# ML estimates for real and hypothetical materials (not first-principles results)

Compound; Functional; Remark; Electron barrier [eV]
Mg2Au/AlGaAs2 (001) metal-semiconductor junction; ML-r²SCAN with HSE06 band edges; this method failed a lab check; 0.87